TaIr3 contact on InAlAs2 (001) | ML-r2SCAN with HSE06 band edges (remark: this method failed a lab check) | electron barrier height: 0.6 eV
KHCl2 (space group Pmmn) | ML-r2SCANh | ion-clamped dielectric constant: 2.3